Approximate values from a learned model for materials that may not exist (not first-principles results)

When the antimony (0001)–tugarinovite-structured tungsten dioxide (111) interface is calculated with ML-r²SCAN+rVV10 (remark: this method failed a lab check), the work of separation is 0.68 J m⁻². When Ag(001) on B-ended W2B(001) (CuAl2 structure) is calculated with ML-r²SCAN+rVV10 (remark: this method failed a lab check), the work of separation is 2.39 J m⁻². We ran ML-r²SCAN+rVV10 on the beryllium (0001)–rock salt-structured magnesium oxide (110) interface (remark: this method failed a lab check) and found that its work of separation is 1.88 J m⁻². We ran ML-r²SCAN+rVV10 on Zn(0001) on Mo5Si3(101) (W5Si3 structure) (remark: this method failed a lab check) and found that its work of separation is 2.54 J m⁻². We ran ML-r²SCAN+rVV10 on the rhenium (0001)–Nb-ended aluminium diboride-structured niobium diboride (0001) interface (remark: this method failed a lab check) and found that its work of separation is 5.77 J m⁻². When the niobium (110)–calcite-structured magnesium carbonate (10−14) interface is calculated with ML-r²SCAN+rVV10 (remark: this method failed a lab check), the work of separation is 0.79 J m⁻². When the antimony (0001)–scheelite-structured YLF (101) interface is calculated with ML-r²SCAN+rVV10 (remark: this method failed a lab check), the work of separation is 0.19 J m⁻². We ran ML-r²SCAN+rVV10 on the CuZn (110)–MnP-structured nickel monosilicide (011) interface (remark: this method failed a lab check) and found that its work of separation is 2.69 J m⁻². We ran ML-r²SCAN+rVV10 on In(101) on Y2SiO5(−111) (X2 oxyorthosilicate structure) (remark: this method failed a lab check) and found that its work of separation is 0.68 J m⁻². When the rhodium (111)–zinc blende-structured boron phosphide (110) interface is calculated with ML-r²SCAN+rVV10 (remark: this method failed a lab check), the work of separation is 3.51 J m⁻². We ran ML-r²SCAN+rVV10 on the antimony (0001)–rhombohedral perovskite-structured lanthanum aluminate (10−10) interface (remark: this method failed a lab check) and found that its work of separation is 0.34 J m⁻². When the lanthanum (001)–Al-ended 211 MAX-structured Ti2AlN (0001) interface is calculated with ML-r²SCAN+rVV10 (remark: this method failed a lab check), the work of separation is 2.19 J m⁻². When the hafnium (0001)–Co-ended FeSi-structured cobalt monosilicide (111) interface is calculated with ML-r²SCAN+rVV10 (remark: this method failed a lab check), the work of separation is 4.49 J m⁻². We ran ML-r²SCAN+rVV10 on Ta(110) on LaAlO3(11−20) (rhombohedral perovskite structure) (remark: this method failed a lab check) and found that its work of separation is 2.10 J m⁻². When the sodium (110)–tugarinovite-structured molybdenum dioxide (100) interface is calculated with ML-r²SCAN+rVV10 (remark: this method failed a lab check), the work of separation is 1.42 J m⁻². When In(101) on WB(110) (α-MoB structure) is calculated with ML-r²SCAN+rVV10 (remark: this method failed a lab check), the work of separation is 1.83 J m⁻². When the molybdenum (110)–FeB-structured titanium monosilicide (210) interface is calculated with ML-r²SCAN+rVV10 (remark: this method failed a lab check), the work of separation is 4.18 J m⁻². We ran ML-r²SCAN+rVV10 on the nickel (111)–fluorite-structured strontium fluoride (111) interface (remark: this method failed a lab check) and found that its work of separation is 0.55 J m⁻². We ran ML-r²SCAN+rVV10 on the CuPd (110)–TiSi-ended Mn5Si3-structured pentatitanium trisilicide (10−11) interface (remark: this method failed a lab check) and found that its work of separation is 3.81 J m⁻². We ran ML-r²SCAN+rVV10 on Ba(110) on MgGa2O4(001) (spinel structure) (remark: this method failed a lab check) and found that its work of separation is 1.05 J m⁻². When the sodium (110)–lithium metasilicate-structured lithium metasilicate (100) interface is calculated with ML-r²SCAN+rVV10 (remark: this method failed a lab check), the work of separation is 0.26 J m⁻². We ran ML-r²SCAN+rVV10 on the sodium (110)–zircon-structured hafnium silicate (100) interface (remark: this method failed a lab check) and found that its work of separation is 0.67 J m⁻². We ran ML-r²SCAN+rVV10 on the cobalt (0001)–MnP-structured nickel germanide (210) interface (remark: this method failed a lab check) and found that its work of separation is 2.94 J m⁻². We ran ML-r²SCAN+rVV10 on the tungsten (110)–Si-ended A15-structured trimolybdenum silicide (110) interface (remark: this method failed a lab check) and found that its work of separation is 4.65 J m⁻². When the nickel monoaluminide (110)–cubic perovskite-structured potassium magnesium fluoride (110) interface is calculated with ML-r²SCAN+rVV10 (remark: this method failed a lab check), the work of separation is 0.61 J m⁻². When Bi(0001) on N-ended Ta2N(11−21) (ε-Fe2N structure) is calculated with ML-r²SCAN+rVV10 (remark: this method failed a lab check), the work of separation is 0.67 J m⁻². We ran ML-r²SCAN+rVV10 on the sodium (110)–Ti-ended Mn5Si3-structured pentatitanium trisilicide (0001) interface (remark: this method failed a lab check) and found that its work of separation is 1.09 J m⁻². When the zinc (0001)–Ta-ended CuAl2-structured ditantalum boride (001) interface is calculated with ML-r²SCAN+rVV10 (remark: this method failed a lab check), the work of separation is 3.36 J m⁻². When the Pt3Sn (111)–rock salt-structured zirconium carbide (110) interface is calculated with ML-r²SCAN+rVV10 (remark: this method failed a lab check), the work of separation is 3.86 J m⁻². We ran ML-r²SCAN+rVV10 on the nickel (001)–rock salt-structured niobium carbide (110) interface (remark: this method failed a lab check) and found that its work of separation is 4.54 J m⁻². We ran ML-r²SCAN+rVV10 on the hafnium (0001)–olivine-structured beryllium aluminate (100) interface (remark: this method failed a lab check) and found that its work of separation is 2.23 J m⁻². When the ruthenium (0001)–SrO-ended cubic perovskite-structured strontium titanate (001) interface is calculated with ML-r²SCAN+rVV10 (remark: this method failed a lab check), the work of separation is 0.88 J m⁻².